Surrogate-model predictions

1. Ir2P(110)/PrPt2(110) interface: estimated r2SCAN+rVV10 W_sep 3.57 J/m^2
2. Au(110)/YGe(111) interface: estimated r2SCAN+rVV10 W_sep 2.39 J/m^2
3. hexagonal Co(0001)/TaB2(10-11) interface: estimated r2SCAN+rVV10 W_sep 4.25 J/m^2
4. P63/mmc Tm(0001) on Cmcm TaB(010): estimated r2SCAN+rVV10 W_sep 4.09 J/m^2
5. I-4 Ni3P(110) on P63/mmc C(0001): estimated r2SCAN+rVV10 W_sep 0.4 J/m^2
6. Ti-terminated Ti2GaC(0001) (211 MAX structure) covered by Hf(0001): estimated r2SCAN+rVV10 (remark: this method has passed no lab check, and failed one on pairs that react) W_sep 4.2 J/m^2
7. La2SiO5(100)/SrCl2(110) interface: estimated r2SCAN+rVV10 W_sep 0.72 J/m^2
8. Zn2PN3(100)/WS2(0001) interface: estimated r2SCAN+rVV10 W_sep 0.44 J/m^2